Estimates, from a fitted model

Columns: ML-estimated bulk modulus [GPa]; ML-estimated average volume per atom [Å³ per atom]; ML-estimated Young's modulus [GPa]; ML-estimated melting point [K]
Nb5Sn3 = 150 19.17 170 2045
Gd2Mo2N3 = 180 13.88 220 2113
K2Ce(VO4)2 = 47 16.27 59 1303
BaAgSF = 56 21.0 71 1392
CaFe2As1.82Sb0.18 = 64 17.46 71 1433
V2W2O11 = 53 13.85 100 1175
Rh2Cr3C = 230 11.71 260 1636
LiTa2VO4 = 180 10.49 250 2071
Sr2BiTaO6 (space group P2_1/c, no. 14) = 130 14.75 140 1990
Mn0.94Co0.06B4 = 240 7.35 470 2022
Dy0.7Ti0.3C0.87 = 140 14.95 210 2255
Bi2S = 46 29.2 46 831
Si3Ir7 = 290 13.54 300 1932
Ba3Ir2O7 = 120 15.32 120 1730
Ru18O49 = 140 10.94 200 1228
KAlCr2O8 = 34 14.53 57 1066